According to ML-RPBE, the (0001) surface of WRh2Ag (space group P63/mmc) has an adsorption energy of H by RPBE of 0.04 eV. According to ML-RPBE, a (10-10)-oriented surface of PuIr3H2 (space group P6/mmm) has an adsorption energy of H by RPBE of -0.68 eV. According to ML-RPBE, a (001)-oriented surface of Pd5Be4Si (space group P4/mmm) has an adsorption energy of H by RPBE of -0.20 eV. According to ML-RPBE, a (11-20)-oriented surface of Pd2AuGe3 (space group P6_322) has an adsorption energy of S by RPBE of -0.30 eV. According to an ML model of the study of adsorption in HSE06 (starting from r2SCAN's structures), a (10-10)-oriented surface of SrRuO5 (space group P6_422) has an adsorption energy of N by HSE06 of 2.14 eV. According to ML-RPBE, a (01-12)-oriented surface of YMgAu2Ga2 (space group P-3m1) has an adsorption energy of O by RPBE of -1.36 eV. At the ML model of the study of adsorption in HSE06 (starting from r2SCAN's structures) level, a (201)-oriented surface of CoRh (space group Pmma) shows an adsorption energy of F by HSE06 of -0.22 eV. According to an ML model of the study of adsorption in HSE06 (starting from r2SCAN's structures), a (10-11)-oriented surface of SnPt5 (space group P-3m1) has an adsorption energy of OH by HSE06 of 0.59 eV. At the ML model of the study of adsorption in HSE06 (starting from r2SCAN+rVV10's structures) level, the (102) surface of LaIn2Sn (space group P4/mmm) shows an adsorption energy of CO by HSE06 of -0.62 eV. At the ML-RPBE level, a (210)-oriented surface of MoPt3Sb12 (space group Pnma) shows an adsorption energy of CH3 by RPBE of 0.67 eV. At the ML-BEEF-vdW, on RPBE's structures level, a (111)-oriented surface of RuZn2Sn (space group P4_2/mnm) shows an adsorption energy of CO by BEEF-vdW of -1.86 eV. According to ML-RPBE, a (031)-oriented surface of NbNiB2 (space group Pnma) has an adsorption energy of OH by RPBE of -0.99 eV. At the ML model of the study of adsorption in HSE06+D4 (starting from r2SCAN's structures) level, a (001)-oriented surface of Mn3Pd5CuPb (space group P4/mmm) shows an adsorption energy of O by HSE06+D4 of 1.40 eV. According to ML-DFT (r2SCAN), the (116) surface of La3Zn4Cu3Ge2 (space group I-4m2) has an adsorption energy of N by r2SCAN of -1.31 eV. At the ML model of the study of adsorption in HSE06 (starting from r2SCAN's structures) level, a (010)-oriented surface of ErTaO4 (erbium tantalate) (space group C2/c) shows an adsorption energy of OH by HSE06 of 2.29 eV. According to an ML model of the study of adsorption in HSE06+D4 (starting from r2SCAN+rVV10's structures), a (001)-oriented surface of LaCo3Zn9 (space group C2/m) has an adsorption energy of H by HSE06+D4 of -0.50 eV. At the ML-DFT (r2SCAN) level, a (211)-oriented surface of Ti2NbSi2 (space group P4/mbm) shows an adsorption energy of H by r2SCAN of -1.37 eV. At the ML-DFT (r2SCAN) level, a (111)-oriented surface of Ti2WHg (space group P4/mmm) shows an adsorption energy of H2O by r2SCAN of -1.00 eV. At the ML-DFT (r2SCAN) level, a (112)-oriented surface of MnSnAsS (space group P4/nmm) shows an adsorption energy of Cl by r2SCAN of -0.82 eV. According to an ML model of the study of adsorption in HSE06 (starting from r2SCAN's structures), a (001)-oriented surface of Mn5MoW6C8 (space group Pm) has an adsorption energy of O by HSE06 of -0.33 eV. According to ML-RPBE, a (010)-oriented surface of Ti3MgAl (space group Cmcm) has an adsorption energy of H by RPBE of -0.61 eV. According to ML-RPBE, a (102)-oriented surface of HfWCo2Si2 (space group Pmc2_1) has an adsorption energy of H by RPBE of -0.91 eV. At the ML-RPBE level, the (110) surface of NiPtO4 (space group Ima2) shows an adsorption energy of OOH by RPBE of 3.96 eV. At the ML-RPBE level, a (112)-oriented surface of ZrNi2Ge2 (space group I4/mmm) shows an adsorption energy of N by RPBE of -0.15 eV.